# Approximate values from a learned model for possibly hypothetical materials

When RbLaSe2 (R-3m) is calculated with ML-r2SCAN+rVV10, the Debye temperature from the mean phonon frequency is 203 K. We ran ML-r2SCAN on Ni3O2Cl2 (P21/c) and found that its Debye temperature from the mean phonon frequency is 523 K. When SnAs2S4 (P1) is calculated with ML-r2SCAN+rVV10, the Debye temperature from the mean phonon frequency is 351 K. We ran ML-r2SCAN on YVO4 (C2/c) and found that its Debye temperature from the mean phonon frequency is 754 K. We ran ML-r2SCAN+U+rVV10 on CdCoBr4 (C2221) and found that its Debye temperature from the mean phonon frequency is 222 K. When Cu3TaS3Se (R3m) is calculated with ML-r2SCAN+rVV10, the Debye temperature from the mean phonon frequency is 372 K. When LiPO3 (P-1) is calculated with ML-r2SCAN, the Debye temperature from the mean phonon frequency is 1014 K. When SrCa2Sb2 (P-3m1) is calculated with ML-r2SCAN+rVV10, the Debye temperature from the mean phonon frequency is 234 K. When BaVO3Cl (Pnma) is calculated with ML-r2SCAN, the Debye temperature from the mean phonon frequency is 612 K. When La2NiSb5Pb3 (Pm) is calculated with ML-r2SCAN, the Debye temperature from the mean phonon frequency is 176 K. We ran ML-r2SCAN on Sr3CoON2 (P4/mmm) and found that its Debye temperature from the mean phonon frequency is 466 K. We ran ML-r2SCAN on YSi2N3 (C2/m) and found that its Debye temperature from the mean phonon frequency is 925 K. We ran ML-r2SCAN+U on (NH4)2FeF5·H2O (Pbcn) and found that its Debye temperature from the mean phonon frequency is 2049 K. When Co10B6Sb3Ru5 (Pc) is calculated with ML-r2SCAN, the Debye temperature from the mean phonon frequency is 520 K. When HfBr4 (P2/c) is calculated with ML-r2SCAN+rVV10, the Debye temperature from the mean phonon frequency is 219 K. We ran ML-r2SCAN on MgZnSn (Fm-3m) and found that its Debye temperature from the mean phonon frequency is 251 K.